Estimates, from a fitted model

# ML-estimated total thermal conductivity [W/(m K)]
Mg9InAs7 | 2.3
La2Cr2Hg3Se9 | 0.57
CoAsIr | 6.2
YbCd2P2 | 3.3
Co0.87Mn0.13Fe2O4 | 7.1
Ca0.03Mg0.97GeN2 | 19
NH4H2VO4 | 1.6
Co1.84V0.16GeO4 | 3.9
Tb2ZnGe2 | 14
TmNiCl | 2.6
Cu2FeSbSe5 | 1.8
C3Se4 | 2.4
Ba3ZnPtO6 | 1.3
Gd2OI2 | 1.3
RbPrGeS4 | 1.0
K2Er2Nb2CO11 | 1.1
Ta3Se4Br | 2.0
K4Cd2SnP4 | 1.2
Zr5NiSb3 (No. 193) | 9
NdAl2Br8 | 0.55
As4Hf3Ni3 (No. 220) | 3.5
CrYSeO | 3.5
Sr(HO)2 | 8
Mn3Si2Te2 (No. 166) | 3.5